# Values estimated by a neural network for real and hypothetical materials

Crystal  Theory  Remark  Dielectric constant κ (static)
Si0.54N0.22B0.16O0.08 glass (2.405 g/cc)  ML-r2SCAN  a learned potential made the glass  13.6